Machine-learning estimates, not calculations

Formula	Symmetry	System	Method	Result
baddeleyite (O2Zr)	-	complex of fluorine at the oxygen position and sulfur at the oxygen position	ML-predicted HSE06	binding energy ((F_{O}-S_{O})^{+7} formed from F_{O}^{+1} + S_{O}^{+6}, positive if bound) -0.7 eV
C	Fd-3m	interstitial Be next to interstitial N	ML-HSE06	binding energy (Fermi energy at the conduction band edge, positive if bound) 2.4 eV
corundum (Al2O3)	-	complex of sulfur at the oxygen position and tin at the aluminum position	surrogate HSE06	binding energy (neutral defects, positive if bound) 0.52 eV
wurtzite GaN	P6_3mc	complex of fluorine at the nitrogen position and lutetium at the gallium position	ML-estimated HSE06	binding energy (Fermi energy at mid-gap, positive if bound) 0.43 eV
cubic O3Sc2	-	complex of iodine at the oxygen position and manganese at the scandium position	ML-HSE06	binding energy ((I_{O}-Mn_{Sc})^{+4} formed from I_{O}^{+2} + Mn_{Sc}^{+2}, positive if bound) -0.29 eV
beta-CSi	-	complex of arsenic at the silicon position and oxygen at the carbon position	surrogate HSE06	binding energy (neutral defects, positive if bound) 1.73 eV
fluorite CaF2	-	complex of tin at the calcium position and a hydrogen interstitial defect	ML-HSE06	binding energy (neutral defects, positive if bound) 1.27 eV
quartz (O2Si)	P3_221	complex of fluorine at the oxygen position and antisite oxygen on the silicon sublattice	surrogate HSE06	binding energy (neutral defects, positive if bound) 4.8 eV
rutile SnO2	P42/mnm	interstitial Cr next to interstitial Sn	surrogate HSE06	binding energy (Fermi energy at mid-gap, positive if bound) -1.4 eV
cubic O3Y2	Ia-3	complex of hafnium at the yttrium position and titanium at the yttrium position	ML-predicted HSE06	binding energy ((Hf_{Y}-Ti_{Y})^{+1} formed from Hf_{Y}^{+1} + Ti_{Y}^{0}, positive if bound) 0.14 eV
HfO2	Pca21	Be on Hf's site next to Ti on Hf's site	ML-estimated HSE06	binding energy ((Be_{Hf}-Ti_{Hf})^{0} formed from Be_{Hf}^{0} + Ti_{Hf}^{0}, positive if bound) 0.55 eV
wurtzite OZn	-	complex of yttrium at the zinc position and a cobalt interstitial defect	surrogate HSE06	binding energy (neutral defects, positive if bound) -0.51 eV
tetragonal O3SrTi	I4/mcm	complex of hafnium at the strontium position and a copper interstitial defect	ML-estimated HSE06	binding energy (neutral defects, positive if bound) 0.38 eV
diamond cubic Si	-	complex of a gold substitutional and a beryllium substitutional	estimated HSE06	binding energy (neutral defects, positive if bound) 1.84 eV
bixbyite In2O3	Ia-3	W on In's site next to a vacancy of O	estimated HSE06	binding energy ((W_{In}-Va_{O})^{+2} formed from W_{In}^{+3} + Va_{O}^{+1} + 2 e⁻, positive if bound) 0.15 eV
diamond-cubic Ge	Fd-3m	Ga on Ge's site next to Mg on Ge's site	estimated HSE06	binding energy ((Ga_{Ge}-Mg_{Ge})^{0} formed from Ga_{Ge}^{-1} + Mg_{Ge}^{-2} + 3 h⁺, positive if bound) -0.08 eV
zinc-blende GeSi	-	complex of gallium at the germanium position and a nickel interstitial defect, chemically ordered alloy	ML-HSE06	binding energy ((Ga_{Ge}-Ni_{i})^{0} formed from Ga_{Ge}^{-1} + Ni_{i}^{+1}, positive if bound) 0.54 eV
zinc-blende CdTe	F-43m	complex of silicon at the tellurium position and a copper interstitial defect	ML-HSE06	binding energy (neutral defects, positive if bound) 1.09 eV
zinc-blende GaP	-	complex of germanium at the gallium position and nitrogen at the phosphorus position	surrogate HSE06	binding energy ((Ge_{Ga}-N_{P})^{+1} formed from Ge_{Ga}^{+1} + N_{P}^{0}, positive if bound) -0.13 eV
HfSiO4	I41/amd	Mg on Si's site next to Ta on Si's site	ML-estimated HSE06	binding energy ((Mg_{Si}-Ta_{Si})^{-1} formed from Mg_{Si}^{-2} + Ta_{Si}^{+1}, positive if bound) 0.77 eV
Cu2O	Pn-3m	complex of chlorine at the oxygen position and nitrogen at the oxygen position	ML-estimated HSE06	binding energy ((Cl_{O}-N_{O})^{-2} formed from Cl_{O}^{-1} + N_{O}^{-1}, positive if bound) -0.34 eV
rhombohedral perovskite AlLaO3	-	complex of selenium at the oxygen position and yttrium at the lanthanum position	ML-estimated HSE06	binding energy ((Se_{O}-Y_{La})^{0} formed from Se_{O}^{0} + Y_{La}^{0}, positive if bound) 0.19 eV
zinc-blende AsGa	F-43m	complex of germanium at the gallium position and silicon at the arsenic position	ML-predicted HSE06	binding energy ((Ge_{Ga}-Si_{As})^{0} formed from Ge_{Ga}^{+1} + Si_{As}^{-1}, positive if bound) 0.58 eV
2H-Se2W	P6_3/mmc	complex of chlorine at the selenium position and magnesium at the tungsten position	ML-estimated HSE06	binding energy ((Cl_{Se}-Mg_{W})^{-1} formed from Cl_{Se}^{+1} + Mg_{W}^{-2}, positive if bound) 1.72 eV
HfO4Zr	Pc	complex of iron at the hafnium position and silicon at the hafnium position, chemically ordered alloy	ML-estimated HSE06	binding energy (Fermi level at the host's own trapped hole's level, positive if bound) 0.31 eV
ZB InP	-	complex of arsenic at the indium position and tin at the indium position	ML-predicted HSE06	binding energy ((As_{In}-Sn_{In})^{+1} formed from As_{In}^{0} + Sn_{In}^{+1}, positive if bound) 0.14 eV
beta-Ga2O3	C2/m	complex of a carbon interstitial defect and a native gallium interstitial	ML-estimated HSE06	binding energy (Fermi energy at mid-gap, positive if bound) -0.72 eV
Si2N2O	Cmc21	interstitial Li next to interstitial Si	estimated HSE06	binding energy (Fermi energy at the valence band edge, positive if bound) -1.41 eV
cubic AsB	F-43m	complex of gallium at the boron position and silicon at the arsenic position	surrogate HSE06	binding energy ((Ga_{B}-Si_{As})^{0} formed from Ga_{B}^{0} + Si_{As}^{-1} + h⁺, positive if bound) 0.05 eV
ZrSiO4	I41/amd	B on Si's site next to interstitial Cr	ML-estimated HSE06	binding energy ((B_{Si}-Cr_{i})^{+3} formed from B_{Si}^{0} + Cr_{i}^{+3}, positive if bound) 1.55 eV
zinc-blende AlAs	-	complex of silicon at the aluminum position and tungsten at the aluminum position	ML-predicted HSE06	binding energy ((Si_{Al}-W_{Al})^{+3} formed from Si_{Al}^{+1} + W_{Al}^{+2}, positive if bound) -0.57 eV
CuAu-I ordered As2GaIn	P-4m2	complex of iron at the gallium position and sodium at the indium position, chemically ordered alloy	ML-estimated HSE06	binding energy (neutral defects, positive if bound) 0.32 eV